# Predictions of a model fitted to DFT for possibly hypothetical materials (not simulated directly)

Calculations on LaCu₂In₄ (P2₁/m) with ML-DFT-r2SCAN yield a plasma energy of 3.92 eV.
Calculations on Zr₁₅Ti₃P₂N₄ (C2/m) with ML-DFT-r2SCAN yield a plasma energy of 1.91 eV.
With ML-DFT-r2SCAN, we obtain for Zr₁₂Al₃CuSb₇ (P4̄m2) a plasma energy of 2.50 eV.
With ML-DFT-r2SCAN, we obtain for Ba2Sr3Ag2Sn10Rh3 (Fmm2) a plasma energy of 2.81 eV.
Calculations on SrScZn₂Ga₂ (P3̄m1) with ML-DFT-r2SCAN yield a plasma energy of 3.71 eV.
With ML-DFT-r2SCAN, we obtain for Cu₄As₃P₂Rh₂ (Amm2) a plasma energy of 3.54 eV.
Calculations on Sc₃PdGa₂ (P4/mmm) with ML-DFT-r2SCAN yield an unscreened plasma frequency ω_p from the r²SCAN functional of 3.76 eV.
Calculations on Hf₃Ni (P4/mmm) with ML-DFT-r2SCAN yield a plasma energy of 3.90 eV.
Calculations on YZn₁₀Al₂ (Fmmm) with ML-DFT-r2SCAN yield an unscreened plasma frequency ω_p from the r²SCAN functional of 5.34 eV.
Calculations on Au₇Y₂ (P3̄1m) with ML-DFT-r2SCAN yield a plasma energy of 4.65 eV.
With ML-DFT-r2SCAN, we obtain for Ru5W (P4/nmm) a plasma energy of 6.80 eV.
With ML-DFT-r2SCAN, we obtain for Hf4InBTe (P63/mmc) a plasma energy of 2.82 eV.
With ML-DFT-r2SCAN, we obtain for Mg₆Ni₂Cu (P3̄m1) a plasma energy of 6.01 eV.
With ML-DFT-r2SCAN, we obtain for Sr₂Ca₈Al₆Ga₅ (C2/m) a plasma energy of 2.14 eV.
With ML-DFT-r2SCAN, we obtain for Ca₄AgO (Cmcm) a plasma energy of 3.01 eV.
With ML-DFT-r2SCAN, we obtain for KCu₉Si₄ (I4/mcm) a plasma energy of 3.31 eV.